Calculated results with some random noise added

Calculations on the Nb_Zr-Y_Zr pair in monoclinic ZrO2 with approximate HSE06 yield an energy released by the reaction Nb_Zr(-1) + Y_Zr(-1) → Nb_Zr–Y_Zr(-2) of -0.44 eV.
With approximate HSE06, we obtain for Sc at a Hf site beside a N atom occupying an O site in polar orthorhombic HfO2 a stabilization energy of the pair in N_O(+2) + Sc_Hf(-1) → N_O–Sc_Hf(+1) of 0.81 eV.